Neural-network predictions for real and hypothetical materials (not calculations)

* tetragonal ordered I0.5Br0.5N [P-42c, No. 112], T/K = 300: ML-DFT-r2SCAN κ_L (isotopically pure) 1.37 W/(m·K)
* monoclinic Li4 Mg1 N6 Ti3 [Cm, No. 8], neutral vacant N site, in the nitrogen-rich limit: ML-DFT-r2SCAN defect formation energy 3.44 eV
* monoclinic Br1 Gd1 I2 [C2/m, No. 12]: ML-r2SCAN+rVV10 estimated E_g 2.58 eV
* film of SrZrO3(101) [Pnma] on SrO2(001) [I4/mmm]: ML-r2SCAN+rVV10 with HSE06 band edges valence band step from SrO2 to SrZrO3 -0.40 eV